Compound & Symmetry & Method & Enthalpy of formation [eV atom⁻¹] \\
\hline
Mg2MnGa2V3O2(PO4)4(OH)F & P1 & ML-r2SCAN+U & -2.50 \\